Ra-Zn-In compound Ra3Zn3In2 (Cmcm, No. 63) by ML-r2SCAN -> permittivity at 633 nm (ε1) -2
Lu3Ti3CdNi3B16 (P3, No. 143) by ML-r2SCAN -> permittivity at 633 nm (ε1) 3
rhodium telluride Rh2Te (Pnma, No. 62) by ML-r2SCAN -> permittivity at 633 nm (ε1) 4
titanium indium phosphide Ti6InP (R-3m, No. 166) by ML-r2SCAN -> permittivity at 633 nm (ε1) 3